Output of a DFT surrogate for materials that may not exist (not first-principles results)

[ML-r2SCAN meta-GGA] monoclinic MoMnNiRh (space group No. 6): Im(ε) at 633 nm = 41
[ML-r2SCAN meta-GGA] Sr6Cu2Al (space group Immm): Im(ε) at 633 nm = 10
[ML-r2SCAN meta-GGA] monoclinic Y₄B₈Ir₂₄Ru₃Rh₁₆ (space group No. 12): Im(ε) at 633 nm = 31
[ML-r2SCAN meta-GGA] cubic CaYCuAg (space group No. 216): Im(ε) at 633 nm = 6
[ML-r2SCAN meta-GGA] tetragonal Zr₄CoSi (space group No. 124): Im(ε) at 633 nm = 21
[ML-r2SCAN meta-GGA] cubic Mg₈VIn₃CuPd (space group No. 216): Im(ε) at 633 nm = 29
[ML-r2SCAN meta-GGA] rhombohedral Y₃Zn₂Al₂Ge₄As (space group No. 160): Im(ε) at 633 nm = 19
[ML-r2SCAN meta-GGA] tetragonal MnFeNi₆ (space group No. 139): Im(ε) at 633 nm = 28
[ML-r2SCAN meta-GGA] orthorhombic Ge₂NiPt₂ (space group No. 71): Im(ε) at 633 nm = 22
[ML-r2SCAN meta-GGA] tetragonal Nb₁₄MoRh (space group No. 123): Im(ε) at 633 nm = 27
[ML-r2SCAN meta-GGA] monoclinic PtAu₅ (space group No. 8): Im(ε) at 633 nm = 15
[ML-r2SCAN meta-GGA] monoclinic CaAl₃Ni₁₁Pt₂ (space group No. 12): Im(ε) at 633 nm = 21